Machine-learning estimates, not calculations

At the ML-estimated HSE06 level, a complex of a Pd_Si substitution and a vacant silicon site in diamond cubic Si (Fd-3m) shows a binding energy (positive if they attract) (between neutral defects) of 2.36 eV.
At the surrogate HSE06 level, the Li_Hf-Cu_i pair in monoclinic HfO2 (P21/c) shows an association energy for Li_Hf(-2) + Cu_i(+2) → Li_Hf–Cu_i(0) of 2.95 eV.
According to ML-predicted HSE06, the 1NN complex of Cl substituting for C with the Ga-on-Si substitution in 3C-SiC has a Fermi-level-dependent binding energy at the conduction band's bottom of 1.37 eV.
At the ML-predicted HSE06 level, Sc occupying one Al site directly beside the Cl-on-O substitution in α-Al2O3 (R-3c) (remark: shallow levels aren't counted) shows a +1/0 level, VBM-referenced of 7.24 eV.